Estimated by a model fitted to DFT

With estimated r2SCAN+rVV10, we obtain for TaB2(10-11) [P6/mmm]/TiH2(101) [I4/mmm] an interface separation energy of 2.58 J/m2.

With estimated r2SCAN+rVV10, we obtain for PtIn2(111) [Fm-3m]/FeAs2(001) [Pnnm] (remark: this method failed a lab check: work of separation) an interface separation energy of 1.79 J/m2.

Calculations on Fm-3m Ag(100) on Fd-3m ZrMo2(100) with estimated r2SCAN+rVV10 yield an interface separation energy of 2.76 J/m2.

Calculations on BaSiF6(11-20) [R-3m]/Li2S(111) [Fm-3m] with estimated r2SCAN+rVV10 yield an interface separation energy of 0.39 J/m2.